Estimates, from a fitted model

compound | ML-estimated band gap [eV]
CaY$_{0.2}$La$_{1.8}$S$_4$ (calcium yttrium lanthanum sulfide) | 2.71
FSi2 | 1.25
FeH6Se2O8 | 3.08
NaV$_2$Si$_2$AgO$_{10}$ | 2.26
Y(AlS$_2$)$_3$ | 3.17
SbRuS | 0.95
Sr$_2$PdReO$_6$ (strontium palladium rhenium oxide) | 0.53
Na$_2$BaTe$_4$Si | 1.97